Machine-learning estimates, not calculations

α-Al2O3 [No. 167], Al_{i}-S_{O} by ML-estimated DFT-HSE06 => binding energy of the complex (neutral pair from neutral constituents, isolated defects minus complex) 0.74 eV
2H-AlN, Cl_{i}-Sb_{Al} by ML-predicted DFT-HSE06 => binding energy of the complex (neutral pair from neutral constituents, isolated defects minus complex) 1.59 eV
4H-SiC, Li_{i}-C_{i} by ML-estimated DFT-HSE06 => binding energy of the complex (EF = Ev + Eg/2, isolated defects minus complex) 1.03 eV
InGaZnO4 [P2/m], Al on Zn's site next to interstitial In, an ordered alloy by estimated DFT-HSE06 => binding energy of the complex (neutral pair from neutral constituents, isolated defects minus complex) -0.29 eV
monoclinic HfO2 [No. 14], V_{Hf}-Li_{Hf} by estimated DFT-HSE06 => binding energy of the complex (EF = Ev + Eg/2, isolated defects minus complex) -1.51 eV
h-BN [No. 194], V_{N}-Mo_{B} by ML-estimated DFT-HSE06 => binding energy of the complex (Mo_{B} (q = 0) + V_{N} (q = -1) ⇌ (Mo_{B}-V_{N}) (q = -1), isolated defects minus complex) 4.95 eV
monoclinic ZrO2 [No. 14], Ta_{Zr}-Ta_{Zr} by surrogate DFT-HSE06 => binding energy of the complex (Ta_{Zr} (q = 0) + Ta_{Zr} (q = 0) + e⁻ ⇌ (Ta_{Zr}-Ta_{Zr}) (q = -1), isolated defects minus complex) 0.18 eV
wurtzite GaN [P63mc], vacancy of N next to a vacancy of N by estimated DFT-HSE06 => binding energy of the complex (V_{N} (q = 0) + V_{N} (q = 0) ⇌ (V_{N}-V_{N}) (q = 0), isolated defects minus complex) 1.07 eV